Neural-network predictions.

[ML-r2SCAN with HSE06 band edges] V3Ge on InAlAs2(001) (remark: this method failed a lab check): ΦBn = 0.6 eV